Estimated by a model fitted to DFT

At the surrogate HSE06 level, one Be atom in place of a host Zn atom paired with Sb substituting for Zn at nearest-neighbour distance in zinc-blende ZnTe shows an association energy for Be_Zn(0) + Sb_Zn(+1) → Be_Zn–Sb_Zn(+1) of 0.19 eV.
According to ML-estimated HSE06, a complex of one F atom in an interstitial position and Ga at a site normally held by O at nearest-neighbour separation in argutite (GeO2) has an energy lowering upon pairing, Ga_O(-1) + F_i(-1) → Ga_O–F_i(-2) of 0.38 eV.
At the ML-HSE06 level, F occupying one O site immediately neighbouring an extra Co atom between lattice sites in hexagonal La2O3 shows a binding energy of the pair in charge state +3 of -0.28 eV.
At the ML-HSE06 level, substitutional Zn on the Ga site paired with one Ni atom in an interstitial position at nearest-neighbour distance in zinc-blende GaSb shows a binding energy with pair and constituents neutral of 0.25 eV.